Rough figures, taken from calculations and perturbed at random

monoclinic HfO2, N_O-Ta_Hf pair by approximate HSE06 -> thermodynamic -1/-2 level above the valence band 5.62 eV
wurtzite GaN [P63mc], nearest-neighbour pair of S at a site normally held by N and substitutional Mn on the Ga site by approximate HSE06 -> transition level above valence band (+2/+1) 0.29 eV
β-Ga2O3, substitutional Li on the Ga sublattice beside Fe in place of one Ga atom by approximate HSE06 -> ε(+2/+1) referenced to the valence band edge 0.49 eV
monoclinic ZrO2 [P21/c], Si_Zr-Sr_Zr complex by approximate HSE06 (remark: the host may rearrange around Si_Zr–Sr_Zr(0)) -> 0/-2 thermodynamic level (from VBM) 1.71 eV
bixbyite Sc2O3, Si on the Sc site by approximate HSE06 -> transition level for +1/-1 relative to the VBM 4.84 eV
C [Fd-3m], P_C-S_C complex by approximate HSE06 -> position of the +2/+1 level above the VBM 2.2 eV
cubic Y2O3 [Ia-3], F at a site normally held by O directly beside the V_Y defect by approximate HSE06 (remark: the host may rearrange around F_O–v_Y(+2); the host may rearrange around F_O–v_Y(+1)) -> transition level above valence band (+2/+1) 0.55 eV
α-quartz SiO2, nearest-neighbour configuration of an empty O lattice site and the V_Si defect by approximate HSE06 (remark: v_O–v_Si(-2) may not be converged) -> E(-1/-2) − E_VBM 4.25 eV